These calculated values have been blurred a little, so none is exact.

For AlGaN₂(101̄0) with a MgCu₂ overlayer (remark: this method failed its lab check), we find the approximate r2SCAN with HSE06 band edges ΦBn to be about 2.34 eV.
For β-Ga₂O₃(001) with a TaB₂ overlayer (remark: this method failed its lab check), the ΦBn at the approximate r2SCAN with HSE06 band edges level of theory is 0.3 eV.
Approximate r2SCAN with HSE06 band edges ΦBn for CdTe(001) with an YPt₂ overlayer (remark: this method failed its lab check): about 0.2 eV.
The approximate r2SCAN with hybrid band edges value of the conduction-band offset ΔEc (Nb₀.₈Ti₀.₂O₂.₀₆N₀.₂₃ relative to 4H-SiC) for a-Nb₀.₈Ti₀.₂O₂.₀₆N₀.₂₃/4H-SiC (remark: a learned potential made the glass; this method failed a lab check: barrier for electrons) is -0.9 eV.
In the approximate r2SCAN with HSE06 band edges description of 3C-SiC(001) with an YAu overlayer (remark: this method failed its lab check), the ΦBn is 0.49 eV.
Approximate r2SCAN+rVV10 with HSE06 band edges ΦBn for CuAu(101) on top of ZrSiO₄(101) (zircon structure): about 3.3 eV.
If you need the ΦBn for the PtTe–monolayer MoSSe (S side down) interface (remark: this method failed a lab check: a barrier's change between two contacts, against spectra), approximate r2SCAN+rVV10 with HSE06 band edges gives about 0.67 eV.
